All values below are estimates from a machine-learned model of what the named method would give, not calculations or measurements. Some random noise has been added.

Within the surrogate HSE06 approximation, the pair dissociation energy (energy needed to split the neutral pair into isolated neutral defects) for substitutional P on the Si site in the first coordination shell of Cd occupying one Si site in β-Si3N4 takes the value 5.0 eV.
In the case of monoclinic HfO2 containing one Zr atom in an interstitial position and the Se_O substitutional defect as nearest neighbours (remark: all defects neutral), the binding energy from surrogate HSE06 is 0.4 eV.
The surrogate r2SCAN functional places the minimum segregation energy (interface minus semiconductor interior, at the most favourable site) for substitutional Te on the Si site at the plane of contact between GdSi (FeB type) and Si(110) (remark: an idealized interface) at -3.2 eV.
Entry for Rh(111)/rutile-type TiO2(101) with 1.1e15 H atoms per square centimetre between film and substrate (remark: this method failed a lab check: a work of adhesion's change between two substrates): surrogate r2SCAN+rVV10 separation energy per unit area (after relaxation, impurity kept on the side that minimizes the energy) = about 0.4 J/m².
The surrogate HSE06 prediction for the pairing energy (isolated neutral defects minus neutral pair, positive if bound) of a complex of vanadium occupying one Si site and the Fe_i defect at nearest-neighbour separation in SiGe (F-43m) is 1.4 eV.
For the interface segregation energy of interstitial Nb at the Si(111) face beneath a layer of ErBi (relaxed from COD 1539423) (remark: an idealized interface), surrogate r2SCAN yields -1.9 eV.
Applied to the first-neighbour pair formed by one Bi atom in place of a host La atom and Bi on the Al sublattice in rhombohedral LaAlO3, surrogate HSE06 gives the pair dissociation energy (energy needed to split the neutral pair into isolated neutral defects) as about 1.2 eV.
For a system consisting of Cl occupying one O site immediately neighbouring substitutional Cl on the O site in La2O3, the surrogate HSE06 pair binding energy (neutral charge states, negative if unbound) is -0.71 eV.
Question: For a film of Al3Sc(111) on SiC(11-20) (4H structure) with Cr at a coverage of 1/3 ML at the interface (remark: this method failed its lab check), what is the separation energy per unit area (after relaxation, impurity kept on the side that minimizes the energy) in surrogate r2SCAN+rVV10? Answer: 3.1 J/m².
